Compound	Symmetry	Theory	Predicted minimum direct band gap [eV]
MgCd₃Si₃Se₂	No. 57	ML-r²SCAN+rVV10	0.78
Ti11In12I3Br37	C2/m	ML-DFT-HSE06	1.70